Machine-learning estimates for known or invented materials (not simulated directly):

1. Ba5In2O2 (space group Fmmm, #69): ML-r²SCAN+rVV10 shear modulus 12.5 GPa
2. Sc2Sn2O7 (space group P-1, #2): ML-r²SCAN+U and HSE06 electronic permittivity 3.91
3. Ta in Pd at 850 K: ML-r²SCAN free energy of segregation to grain boundaries -0.03 eV
4. RbPbF5 (space group C2/m, #12): ML-HSE predicted band gap 4.96 eV